# Surrogate-model predictions (not calculations)

We ran ML-r2SCAN with HSE06 band edges on F_Te in Th₂Te₅ (Pbcn) (remark: further charges may be stable) and found that its (+1/0) donor level above the valence band is 0.70 eV. We ran ML-PBEsol on the (12-32) surface of Sc9InSnBi (P-3c1) and found that its surface energy per unit area is 1.27 J m⁻². When Ba4PdRu5 (P4/mmm) is calculated with ML-r2SCAN, the K0 is 47.8 GPa. When neutral v_O in ordered Ge₀.₂₅Sn₀.₇₅O₂ (Immm) (under oxygen-rich conditions) is calculated with ML-r2SCAN, the defect formation enthalpy ΔHf is 4.27 eV. When amorphous Y56Al44 oxide is calculated with ML-r2SCAN with HSE06's shift (remark: a learned potential made the glass; this method failed a lab check), the estimated Tauc optical gap is 5.58 eV. When the (100) face of Rh₄AgHg₃ (Cmmm) is calculated with ML-r2SCAN, the workfunction is 4.55 eV. We ran ML-r2SCAN on melt-quenched amorphous lanthanum aluminum zirconium oxide (Al/(La+Al+Zr) = 0.33, Zr/(La+Al+Zr) = 0.13) (remark: a learned potential made the glass) and found that its ε(0) is 20.2. When Al0.9375Ga0.0625As/In0.5Ga0.5As on InP(001) is calculated with ML-HSE06 + spin-orbit coupling (remark: this method failed a lab check), the barrier height for holes going from Al₀.₉₃₇₅Ga₀.₀₆₂₅As to In₀.₅Ga₀.₅As is -0.36 eV. We ran ML-r2SCAN with HSE06's shift on melt-quenched amorphous hafnium aluminum silicon oxide (Al/(Hf+Al+Si) = 0.35, Si/(Hf+Al+Si) = 0.16) (remark: a learned potential made the glass; this method failed a lab check) and found that its estimated Tauc optical gap is 5.81 eV. We ran ML-PBEsol on the (212) face of K₁₃Zn₁₁O₁₂ (P1) and found that its surface energy per unit area is 0.28 J m⁻². When AgPH2S4 (P1) is calculated with ML-r2SCAN and r2SCAN+rVV10, the static εr is 6.7. We ran ML-r2SCAN on Na₄CaPd₁₅ (P4/mmm) and found that its shear modulus is 37.1 GPa. We ran ML-HSE06 + spin-orbit coupling on Zn0.375Mg0.625S0.5625Te0.4375/InP on In0.25Ga0.75As(001) (remark: this method failed a lab check) and found that its barrier height for electrons going from Zn₀.₃₇₅Mg₀.₆₂₅S₀.₅₆₂₅Te₀.₄₃₇₅ to InP is -0.78 eV. When a dilute Sb solute in Au (Fm-3m) is calculated with ML-r2SCAN, the dissolution energy from the elemental solute is 0.60 eV. When MnCdNi₄Sb₂Pt₄ (C222) is calculated with an ML model of the bands' velocities (r2SCAN, with PBEsol's spin-orbit correction), the r2SCAN plasma frequency is 3.56 eV. When Mg2HfN2 (P63mc) is calculated with ML-HSE06, the estimated energy band gap is 0.00 eV. We ran ML-r2SCAN on MgPdMnSn (Pmmm) and found that its estimated energy band gap is 0.00 eV. We ran ML-r2SCAN on the (100) face of W₃Si (P4₂/n) and found that its surface energy per unit area is 2.84 J m⁻². When Cu₂Sc₂O₅ (Pna2₁) is calculated with ML-HSE06, the estimated energy band gap is 3.58 eV. We ran ML-r2SCAN on neutral v_O in Ho₃SbO₇ (Cmcm) (under oxygen-rich conditions) and found that its defect formation enthalpy ΔHf is 3.85 eV. We ran ML-r2SCAN+rVV10 on the (110) face of Ca₃Mg₃NbAs₅O₉ (Pnnm) and found that its valence band maximum below the vacuum level is 3.72 eV. When C₈H₈Br₂N₄O₂Os (C2/c) is calculated with ML-r2SCAN+rVV10, the hole effective mass is 8.1 mₑ. We ran ML-r2SCAN+rVV10 on AgPb₂I₅ (C2/c) (remark: without LO-TO splitting) and found that its maximum zone-center phonon frequency (no LO-TO splitting) is 126 cm⁻¹. We ran ML-r2SCAN+rVV10 on CsRbPbBr₄ (I4mm) and found that its hole effective mass is 0.283 mₑ. When Er₅Ga₃/GaN(0001) is calculated with ML-r2SCAN with HSE06 band edges (remark: this method failed a lab check; 4f levels left out), the n-type barrier height is 0.63 eV. We ran ML-r2SCAN+rVV10 on the (111) face of ZnIn₂Ga₂SbRu₄Pt₆ (Amm2) and found that its surface energy per unit area is 1.83 J m⁻². We ran ML-r2SCAN+rVV10, averaged at 300 K on BiKNi₂O₈ (C2/m) and found that its average effective mass of holes is 4.3 mₑ. We ran ML-HSE06 on v_Se in SiSe₂ (P3̄m1) (remark: further charges may be stable) and found that its (0/-1) acceptor level above the valence band is 1.13 eV. We ran ML-r2SCAN with HSE06 band edges on Sc₅Si₃/3C-SiC(001) (remark: this method failed a lab check) and found that its n-type barrier height is 0.25 eV. We ran ML-HSE06 on O_As in HgGaAsTe (R3m) (remark: further charges may be stable) and found that its (0/-1) acceptor level above the valence band is 0.21 eV. When the (001) face of Li₄Mo₃S₁₄ (C2/c) is calculated with ML-r2SCAN, the surface energy per unit area is 0.10 J m⁻². We ran ML-r2SCAN on TeCrO₄ (Cc) and found that its hole effective mass is 5.0 mₑ.